At the ML-r²SCAN level, cubic Mg6SnO8 (Fm-3m, No. 225) shows an optical dielectric constant of 3.0.
According to ML-r²SCAN and r²SCAN+rVV10, monoclinic PtGeSeS2 (C2/m, No. 12) has an optical dielectric constant of 7.4.
At the ML-r²SCAN level, orthorhombic La3AcO4Cl4 (Pmm2, No. 25) shows an optical dielectric constant of 4.0.
According to ML-r²SCAN, LiScP2O7 (P21) has a r2SCAN-calculated ε_inf of 2.7.
According to ML-HSE06, on the structure from r²SCAN+rVV10, orthorhombic MgMn3PSCl3 (Pmma, No. 51) has an ε∞ (HSE06) of 4.5.
At the ML-r²SCAN level, orthorhombic Rb3Bi2GdF12 (Pna21, No. 33) shows an optical dielectric constant of 2.4.
According to ML-HSE06, NaBiMgCl6 (P-31c) has an optical dielectric constant of 3.2.
At the ML-r²SCAN level, cubic RbSrBiO3 (P213, No. 198) shows a r2SCAN-calculated ε_inf of 3.2.
At the ML-r²SCAN and r²SCAN+rVV10 level, NeSF6 (Cmcm) shows an optical dielectric constant of 1.9.
According to ML-HSE06, rhombohedral Ga7Bi2S10 (R-3, No. 148) has an optical dielectric constant of 6.4.
At the ML-r²SCAN level, monoclinic GaAl3P4 (P21/c, No. 14) shows an optical dielectric constant of 7.9.
At the ML-r²SCAN and r²SCAN+rVV10 level, CaBe2Cd9Te12 (I-42m) shows an optical dielectric constant of 7.1.